Values estimated by a neural network for known or invented materials (not first-principles results)

Task: estimate the ML model of a dielectric-dependent hybrid + spin-orbit coupling result for a PbSnO3/LaLu0.5Al0.5O3 heterostructure, strained to BaTiO3 (001) (remark: this method failed a lab check).
Answer: conduction band offset (LaAl0.5Lu0.5O3 relative to PbSnO3) 3.09 eV

Task: estimate the ML model of a dielectric-dependent hybrid + spin-orbit coupling result for a β-Ga0.5Al1.5O3/β-AlGaO3 heterostructure, strained to β-Al0.25Ga1.75O3 (010) (remark: this method failed a lab check).
Answer: conduction band offset (β-AlGaO3 relative to β-Al1.5Ga0.5O3) -0.39 eV

Task: estimate the ML model of a dielectric-dependent hybrid + spin-orbit coupling result for a KNbO3/AgTaO3 heterostructure, strained to SrSnO3 (001) (remark: this method failed a lab check).
Answer: conduction band offset (AgTaO3 relative to KNbO3) 0.79 eV

Q: What does an ML model of a dielectric-dependent hybrid + spin-orbit coupling give for a Ba0.5Pb0.5Hf0.75Ti0.25O3/CaSnO3 heterostructure, strained to Ca0.5Pb0.5Zr0.5Hf0.5O3 (001) (remark: this method failed a lab check)?
A: The conduction band offset (CaSnO3 relative to Ba0.5Pb0.5Hf0.75Ti0.25O3) is -0.34 eV.

Task: estimate the ML model of a dielectric-dependent hybrid + spin-orbit coupling result for CaHfO3/PbSn0.5Ti0.5O3 on Ba0.5Sr0.5Sn0.25Ge0.75O3(001) (remark: this method failed a lab check).
Answer: conduction band offset (PbSn0.5Ti0.5O3 relative to CaHfO3) -2.25 eV

Q: What does an ML model of a dielectric-dependent hybrid + spin-orbit coupling give for a KNb0.5Ta0.5O3/LaSc0.5Ga0.5O3 heterostructure, strained to BaTiO3 (001) (remark: this method failed a lab check)?
A: The conduction band offset (LaGa0.5Sc0.5O3 relative to KTa0.5Nb0.5O3) is 3.25 eV.

Q: What does an ML model of a dielectric-dependent hybrid + spin-orbit coupling give for a β-Ga0.75Al1.25O3/β-Al0.5In0.25Ga1.25O3 heterostructure, strained to β-AlGaO3 (010) (remark: this method failed a lab check)?
A: The conduction band offset (β-Al0.5In0.25Ga1.25O3 relative to β-Al1.25Ga0.75O3) is -1.19 eV.

Q: What does an ML model of a dielectric-dependent hybrid + spin-orbit coupling give for a NaSb0.75Ta0.25O3/KTaO3 heterostructure, strained to Ba0.5Sr0.5Sn0.25Ge0.75O3 (001) (remark: this method failed a lab check)?
A: The conduction band offset (KTaO3 relative to NaTa0.25Sb0.75O3) is 0.00 eV.

Task: estimate the ML model of a dielectric-dependent hybrid + spin-orbit coupling result for a β-Ga1.5In0.5O3/β-Ga1.75In0.25O3 heterostructure, strained to β-Al0.75Ga1.25O3 (−201) (remark: this method failed a lab check).
Answer: conduction band offset (β-In0.25Ga1.75O3 relative to β-In0.5Ga1.5O3) 0.15 eV

Q: What does an ML model of a dielectric-dependent hybrid + spin-orbit coupling give for a β-Ga1.75Al0.25O3/β-Ga2O3 heterostructure, strained to β-Al1.25Ga0.75O3 (010) (remark: this method failed a lab check)?
A: The conduction band offset (β-Ga2O3 relative to β-Al0.25Ga1.75O3) is -0.27 eV.

Q: What does an ML model of a dielectric-dependent hybrid + spin-orbit coupling give for a SrTi0.25Hf0.75O3/YInO3 heterostructure, strained to Ba0.5Sr0.5Zr0.75Sn0.25O3 (001) (remark: this method failed a lab check)?
A: The conduction band offset (YInO3 relative to SrHf0.75Ti0.25O3) is 0.16 eV.

Q: What does an ML model of a dielectric-dependent hybrid + spin-orbit coupling give for a β-Ga1.5Al0.5O3/β-Al1.25In0.5Ga0.25O3 heterostructure, strained to β-Al1.25Ga0.75O3 (001) (remark: this method failed a lab check)?
A: The conduction band offset (β-Al1.25In0.5Ga0.25O3 relative to β-Al0.5Ga1.5O3) is -0.08 eV.

Task: estimate the ML model of a dielectric-dependent hybrid + spin-orbit coupling result for an AgNbO3/LaAlO3 heterostructure, strained to Ba0.5Sr0.5TiO3 (001) (remark: this method failed a lab check).
Answer: conduction band offset (LaAlO3 relative to AgNbO3) 2.36 eV

Task: estimate the ML model of a dielectric-dependent hybrid + spin-orbit coupling result for an YInO3/BaTiO3 heterostructure, strained to SrHfO3 (001) (remark: this method failed a lab check).
Answer: conduction band offset (BaTiO3 relative to YInO3) -1.38 eV

Q: What does an ML model of a dielectric-dependent hybrid + spin-orbit coupling give for a β-Ga0.5Al1.5O3/β-Ga0.75Al1.25O3 heterostructure, strained to β-AlGaO3 (−201) (remark: this method failed a lab check)?
A: The conduction band offset (β-Al1.25Ga0.75O3 relative to β-Al1.5Ga0.5O3) is -0.19 eV.

Task: estimate the ML model of a dielectric-dependent hybrid + spin-orbit coupling result for a SrHfO3/PbSn0.25Zr0.75O3 heterostructure, strained to BiScO3 (001) (remark: this method failed a lab check).
Answer: conduction band offset (PbZr0.75Sn0.25O3 relative to SrHfO3) -1.97 eV